Estimates from a network trained on simulations (not first-principles results).

crystal	method	remark	ε$_{s}$
glassy Ta$_{0.49}$Ti$_{0.32}$P$_{0.19}$O$_{2.34}$	ML-r2SCAN meta-GGA	a learned potential made the glass	16.9
glassy P$_{0.53}$Y$_{0.28}$Si$_{0.19}$O$_{2.125}$	ML-r2SCAN meta-GGA	a learned potential made the glass	6.91
glassy Al$_{0.48}$Zn$_{0.28}$In$_{0.24}$O$_{1.36}$	ML-r2SCAN meta-GGA	a learned potential made the glass	11.2
amorphous Si72Y19Zn9 oxynitride with 47% N	ML-r2SCAN meta-GGA	a learned potential made the glass	9.8
glassy Nb$_{0.16}$Te$_{0.03}$Se$_{0.81}$	ML-r2SCAN meta-GGA	a learned potential made the glass	12.2
glassy Sn$_{0.76}$Si$_{0.17}$In$_{0.07}$O$_{1.965}$	ML-r2SCAN meta-GGA	a learned potential made the glass	12.9
glassy Hf$_{0.68}$Si$_{0.17}$Nb$_{0.15}$O$_{2.075}$	ML-r2SCAN meta-GGA	a learned potential made the glass	16.0
amorphous Ta88Al12 oxide	ML-r2SCAN meta-GGA	a learned potential made the glass	16.6